| formula | space group | case | method | remark | result |
|---|---|---|---|---|---|
| Mo4SnP3 | P-4m2 | - | ML-r²SCAN | - | shear modulus 78 GPa |
| non-crystalline Te-Ge-Ga-Se (21 at.% Ge, 19 at.% Ga and 15 at.% Se, balance Te) | - | - | an ML model of a learned potential | - | density 5.10 g/cm³ |
| Mo2TlNaRb4Cl12 | No. 5 | - | ML-r2SCAN+U | - | mean electron mass 4.2 electron masses |
| BaNa3HfSc3Ge3S15 | P21/c | - | ML-r2SCAN and r2SCAN+rVV10 | - | static permittivity 13.7 |
| Ir7HfPu35SeS28 | No. 164 | - | ML-r²SCAN | - | plasma frequency 0.83 eV |
| Y7Zn6CuSi3Ru3 | No. 10 | - | ML-r2SCAN, quasi-harmonic to first order | - | mean linear thermal expansion at 300 K by r2SCAN 11.5 10⁻⁶/K |
| Cr3Ni2MgO8 | No. 166 | - | ML-r2SCAN+U | - | plasma frequency 1.00 eV |
| InxGa1−xAs (x = 0.875)/In0.5Al0.5As0.5Sb0.5 heterojunction on a (001) GaSb substrate | - | - | ML-HSE06+SOC | this method failed a lab check | electron barrier from the first layer into the second 0.89 eV |
| Sc4Ba3O9 | No. 166 | native scandium interstitial, in the growth regime where the defect forms most readily | ML-r2SCAN with HSE06 band edges | further charges may be stable | formation energy with Fermi level in mid gap 1.01 eV |
| Pb3Ni2Zr6MgO12 | No. 111 | - | ML-r²SCAN | - | predicted band gap 0.00 eV |
| Y2AcCaTe4 | No. 225 | - | ML-r2SCAN+rVV10 | - | predicted band gap 0.00 eV |
| NaWO2F5 | No. 42 | - | ML-r2SCAN+U | - | hole mass 14.6 m_e |